About these data: all values are estimated by a machine-learned model of the named method and are neither calculated nor measured. Some random noise has been added.

In the surrogate HSE06 description of the S interstitial and Ta substituting for Sc side by side in Sc2O3, the pair binding energy (energy of the isolated neutral defects minus that of the neutral pair) is 4.2 eV.
Note that the surrogate HSE06 binding energy for a defect pair in germanium with Ti substituting for Ge next to a substitutional Hf atom (remark: all defects neutral) is 1.2 eV.
Q: What is the surrogate HSE06 overall cluster binding energy (all species neutral, positive when more stable than the fully separated parts) for the N2Mg2V complex in Ge (Fd-3m)? A: 5.0 eV.
With surrogate r2SCAN, the segregation energy (best interface site versus semiconductor bulk, negative values favour pile-up) for substitutional In on the Ge site located at the Ge(001)/La boundary (remark: an idealized interface) is -2.0 eV.
For Pt(111)/Al2O3(0001) (corundum structure) with Cl at a dose of 1.3e15 cm^-2 between film and substrate (remark: this method failed a lab check: a work of adhesion's change between two substrates), the interfacial work of separation (both surfaces relaxed, impurity retained by the one that binds it more strongly) at the surrogate r2SCAN+rVV10 level of theory is about 1.03 J/m2.
With the surrogate HSE06 functional, the pairing energy (isolated neutral defects minus neutral pair, positive if bound) for the nearest-neighbour configuration of the Nb_i defect and C substituting for B in BN (F-43m) works out to about 2.9 eV.
Surrogate HSE06 | Ba on a host lattice site in the first coordination shell of an interstitial Zr atom in germanium | association energy (energy released on pairing, with all species neutral) | 2.2 eV
For silicon containing the Zr interstitial and Zr at a site normally held by Si as nearest neighbours (remark: all defects neutral), the pairwise binding energy expected from surrogate HSE06 is 1.56 eV.
The surrogate HSE06 data give the defect-pair binding energy (all species neutral, positive for attraction) for the nearest-neighbour configuration of substitutional Sb on the S site and substitutional Co on the W site in monolayer WS2 as 1.40 eV.
If surrogate HSE06 is used for Be at a site normally held by Ge and one Sr atom in place of a host Ge atom on neighbouring sites in germanium, the resulting pair binding energy (neutral charge states, negative if unbound) is 1.18 eV.
Checked the surrogate r2SCAN best-site segregation energy for the Er3Si5/Si(110) interface with one Ge atom in place of a host Si atom (remark: an idealized interface) and got -0.40 eV.
Going by surrogate HSE06, the pairwise binding energy for one Mo atom in an interstitial position with one B atom in an interstitial position as its nearest neighbour in Si (Fd-3m) (remark: all defects neutral) should be about 1.7 eV.
